Surrogate-model predictions

With surrogate r²SCAN+rVV10, we obtain for Fm-3m ThP(100) on P4/mmm Ba2Nb5O9(001) an ideal work of separation of 2.04 J m⁻².

With surrogate r²SCAN+rVV10, we obtain for a film of LaCu₂(0001) on TiAl(101) an ideal work of separation of 3.07 J m⁻².

With surrogate r²SCAN+rVV10, we obtain for Pm-3m ZrRu(110) on Pm-3m UO3(110) (remark: this method failed a lab check: work of separation) an ideal work of separation of 2.99 J m⁻².

With surrogate r²SCAN+rVV10, we obtain for I41/a BaMoO4(001) on Cmc21 Bi2SiO5(100) an ideal work of separation of 0.9 J m⁻².

With surrogate r²SCAN+rVV10, we obtain for CaSnO₃(001) covered by Pt(001) (remark: this method failed a lab check: a work of adhesion's change between two substrates) an ideal work of separation of 2.01 J m⁻².

Calculations on Ta₂B(101) covered by Ca(001) with surrogate r²SCAN+rVV10 (remark: this method has passed no lab check, and failed one on pairs that react) yield an ideal work of separation of 2.36 J m⁻².

With surrogate r²SCAN+rVV10, we obtain for a film of RbNdS₂(101̄4) on Li₂O(111) an ideal work of separation of 0.4 J m⁻².

With surrogate r²SCAN+rVV10, we obtain for MoO₂(1̄01) covered by TiN(001) (remark: this method has passed no lab check, and failed one on pairs that react) an ideal work of separation of 2.02 J m⁻².